Machine-learning estimates for possibly hypothetical materials (not first-principles results):

NdRhSe3(010) surface (space group P21/m); ML-r2SCAN+rVV10; WF 5.02 eV